Surrogate-model predictions

{"compound": "zinc monoxide (ZnO)", "space_group": "No. 186", "system": "nitrogen diffusing interstitially, wurtzite, 3- charge state", "method": "ML-HSE06", "migration barrier [eV]": 1.69}
{"compound": "lithium metatantalate (LiTaO3)", "space_group": "No. 161", "system": "iron diffusing interstitially, rhombohedral, 2+ charge state", "method": "ML-r2SCAN", "migration barrier [eV]": 1.81}
{"compound": "SiC", "space_group": "F-43m", "system": "Mg migration by the interstitial mechanism, 3C, charge +2", "method": "surrogate r2SCAN", "migration barrier [eV]": 2.37}
{"compound": "lanthanum sesquioxide (La2O3)", "space_group": "No. 164", "system": "vacancy-assisted diffusion of substitutional lithium on lanthanum sites, hexagonal, 5- charge state", "method": "ML-estimated r2SCAN", "migration barrier [eV]": 1.16}
{"compound": "tin(IV) oxide (SnO2)", "space_group": "No. 136", "system": "niobium diffusing interstitially, rutile, 3+ charge state", "method": "surrogate HSE06", "migration barrier [eV]": 1.57}
{"compound": "Cu2O", "space_group": "Pn-3m", "system": "S migration by the interstitial mechanism, cuprite, charge -2", "method": "ML-estimated HSE06", "migration barrier [eV]": 0.78}
{"compound": "Sc2O3", "space_group": "Ia-3", "system": "Ta migration by the vacancy mechanism, bixbyite, on Sc's site, paired with a vacancy of Sc, charge -1", "method": "ML-estimated HSE06", "migration barrier [eV]": 3.24}
{"compound": "diindium trioxide (In2O3)", "space_group": "No. 206", "system": "vacancy-assisted diffusion of substitutional manganese on indium sites, bixbyite, 4- charge state", "method": "estimated r2SCAN", "migration barrier [eV]": 2}
{"compound": "Au", "space_group": "Fm-3m", "system": "Re migration by the vacancy mechanism, fcc, on Au's site, paired with a vacancy of Au", "method": "ML-estimated r2SCAN", "migration barrier [eV]": 1.33}
{"compound": "CdTe", "space_group": "F-43m", "system": "C migration by the interstitial mechanism, zinc-blende, charge -1", "method": "estimated HSE06", "migration barrier [eV]": 0.94}